Estimates, from a fitted model

# ML-estimated band gap [eV]; ML-estimated enthalpy of formation [eV/atom]; ML-estimated mean atomic volume [Å³]; ML-estimated heat conductivity [W/(m K)]
Nd2MnGe2S6O | 2.3 -1.56 21.3 1.3
NaF0.97I0.03 | 9.9 -2.95 13.24 10
Ag3Bi6ITe10 | 0.24 -0.22 31.7 0.54
K2NaPO4 | 6.2 -2.52 14.89 1.3
CsPb0.48Sn0.52I3 | 1.3 -1.05 46.5 0.30
H4Cu3C4Cl4O4 | 3.2 -0.65 14.30 1.4
KNb0.8Ta0.2O3 | 3.2 -2.80 13.36 3.0
CsAl0.92Au0.08Br4 | 3.7 -1.64 37.8 0.42
Sr0.36Ca5.64SeS5 | 4.2 -2.44 23.8 6.2
CuFe0.91Mn0.09O2 | 1.3 -1.35 11.32 5.7
Al1.94HgGe0.06Te4 | 1.6 -0.48 31.3 1.1
tetragonal CrGaAg2Te4 [I4/mcm, no. 140] | 0.45 -0.28 27.9 0.80
CdAg2(AsS3)2 | 2.0 -0.24 22.0 0.56
InSb0.98N0.02 | 0.13 -0.13 33.7 7.3
TiNO3 | 3.0 -1.66 11.57 2.9
hexagonal H1.2F0.8 [P63/mmc, no. 194] | 11.9 -1.33 9.85 3.2